Approximate values from a learned model for materials that may not exist

crystal, theory, unrelaxed work of separation [J/m²]
monolayer Bi2Se3 on Co(10-10), ML-r2SCAN+rVV10, 3.24